ML-r²SCAN+U predicts that InCrCl₂F (space group P4/mmm) has a mh* of 1.41 mₑ. ML-r²SCAN+U predicts that V₃O₄ (space group Immm) has a mh* of 3.8 mₑ. ML-r²SCAN+U predicts that Mn₃In₃GaTeF₂₀ (space group Immm) has a mh* of 5.7 mₑ. ML-r²SCAN+rVV10 gives C5H7Br2FN2O (space group P21/c) a mh* of 5.4 mₑ. ML-r²SCAN predicts that Ra₂PbHfO₆ (space group Fm3̄m) has a mh* of 2.02 mₑ. ML-r²SCAN predicts that Sr₂BeMoO₆ (space group P2₁/c) has a mh* of 3.04 mₑ. ML-r²SCAN+rVV10 predicts that LiTiCoGe (space group F-43m) has a mh* of 1.38 mₑ. ML-r²SCAN+rVV10 predicts that KPrGeSe₄ (space group P2₁/c) has a mh* of 0.81 mₑ.